Estimated by a model fitted to DFT

Within ML-r²SCAN+rVV10, LaCuO3 (01-12) (R-3c)/CaTiO3 (100) (Pnma) (remark: this method failed a lab check: work of separation) is found to have a work of separation per unit area of 1.28 J/m2.

Within ML-r²SCAN+rVV10, HoTl (111) (Pm-3m)/GaN (110) (F-43m) (remark: this method failed a lab check: work of separation) is found to have a work of separation per unit area of 2.33 J/m2.

Within ML-r²SCAN+rVV10, TaN (10-11) (P-6m2)/Pt2B (0001) (P6_3/mmc) is found to have a work of separation per unit area of 4.64 J/m2.

V2GaC (0001) (P6_3/mmc)/TaP (103) (I4_1md) was studied in ML-r²SCAN+rVV10, where its work of separation per unit area equals 4.28 J/m2.

W(110) on B-ended Ta2B(001) (CuAl2 structure) was studied in ML-r²SCAN+rVV10 (remark: this method has passed no lab check, and failed one on pairs that react), where its interface separation energy equals 5.98 J/m2.

P-6m2 WC(10-10) on I4/mmm Ca4P2O(110) was studied in ML-r²SCAN+rVV10 (remark: this method failed a lab check: work of separation), where its work of separation per unit area equals 1.14 J/m2.

Within ML-r²SCAN+rVV10, CoPt (101) (P4/mmm)/Be (10-11) (P6_3/mmc) is found to have a work of separation per unit area of 4.46 J/m2.

Within ML-r²SCAN+rVV10, Au (100) (Fm-3m)/Mo2N (001) (I4_1/amd) is found to have a work of separation per unit area of 2.96 J/m2.

Within ML-r²SCAN+rVV10, Y3Ge5 (011) (Fdd2)/Tc (10-10) (P6_3/mmc) is found to have a work of separation per unit area of 3.39 J/m2.

P63mc ZnS(10-10) [4H polytype] on P-3m1 HfSe2(0001) was studied in ML-r²SCAN+rVV10, where its work of separation per unit area equals 0.3 J/m2.

Cr3C2 (001) (Pnma)/Fe3Si (110) (Fm-3m) was studied in ML-r²SCAN+rVV10, where its work of separation per unit area equals 4.9 J/m2.

Within ML-r²SCAN+rVV10, PbSe (100) (Fm-3m)/BP (110) (F-43m) is found to have a work of separation per unit area of 0.53 J/m2.

Within ML-r²SCAN+rVV10, ZnO (10-10) (P6_3mc)/AlInN2 (110) (Pmc2_1) [wurtzite (10-10)] is found to have a work of separation per unit area of 3.15 J/m2.

Within ML-r²SCAN+rVV10, Mo2GaC (0001) (P6_3/mmc)/Te2O5 (100) (P2_1) (remark: this method failed a lab check: work of separation) is found to have a work of separation per unit area of 3.68 J/m2.

LaPd3 (100) (Pm-3m)/CuS2 (100) (Pa-3) was studied in ML-r²SCAN+rVV10, where its work of separation per unit area equals 2.55 J/m2.

BaAg5 (10-10) (P6/mmm)/SrSn (010) (Cmcm) was studied in ML-r²SCAN+rVV10, where its work of separation per unit area equals 1.11 J/m2.

NaCl (110) (Fm-3m)/Sb2S3 (100) (Pnma) was studied in ML-r²SCAN+rVV10, where its work of separation per unit area equals 0.28 J/m2.

Within ML-r²SCAN+rVV10, BeSe (100) (F-43m)/TbN (100) (Fm-3m) is found to have a work of separation per unit area of 1.86 J/m2.

FeNi3 (100) (Pm-3m)/As2Te3 (201) (C2/m) was studied in ML-r²SCAN+rVV10 (remark: this method failed a lab check: work of separation), where its work of separation per unit area equals 2.55 J/m2.

InTe (111) (Fm-3m)/NaHoS2 (0001) (R-3m) was studied in ML-r²SCAN+rVV10 (remark: this method failed a lab check: work of separation), where its work of separation per unit area equals 0.67 J/m2.

ThRh3 (110) (Pm-3m)/Zr5Te6 (10-11) (P-3m1) was studied in ML-r²SCAN+rVV10, where its work of separation per unit area equals 2.82 J/m2.

Within ML-r²SCAN+rVV10, Im-3m Ta(110) on I-42d CuGaSe2(110) (remark: this method failed a lab check: work of separation) is found to have a work of separation per unit area of 2.53 J/m2.

Within ML-r²SCAN+rVV10, Ta2Si (101) (I4/mcm)/BiVO4 (11-1) (C2/c) (remark: this method failed a lab check: work of separation) is found to have a work of separation per unit area of 2.06 J/m2.

ScRh3 (100) (Pm-3m)/Au (111) (Fm-3m) was studied in ML-r²SCAN+rVV10, where its work of separation per unit area equals 3.27 J/m2.